# ML estimates for materials that may not exist (not first-principles results)

Q: What does ML-r2SCAN+rVV10 give for TaBr₄ (C2/m)?
A: The direction-averaged phonon thermal conductivity of the isotopically pure crystal at room temperature from the Boltzmann transport equation with r2SCAN is 2.04 W/(m K).

Q: What does an ML model of a dielectric-dependent hybrid+SOC give for a β-AlGaO₃/β-Ga₀.₅Al₁.₅O₃ heterostructure, (001) orientation, at the in-plane lattice constant of β-Ga₂O₃ (remark: this method failed a lab check)?
A: The conduction band step from β-AlGaO₃ to β-Al₁.₅Ga₀.₅O₃ is 0.37 eV.

Task: estimate the ML-r2SCAN+U result for the (10-14) surface of FeAlCl6 (R-3) (from the bulk band edges).
Answer: valence band maximum below the vacuum level 8.46 eV

Task: estimate the ML model of a dielectric-dependent hybrid+SOC result for β-Ga2O3/β-Al0.75In0.5Ga0.75O3 on β-Al1.25In0.25Ga0.5O3(010) (remark: this method failed a lab check).
Answer: valence band step from β-Al₀.₇₅In₀.₅Ga₀.₇₅O₃ to β-Ga₂O₃ -0.10 eV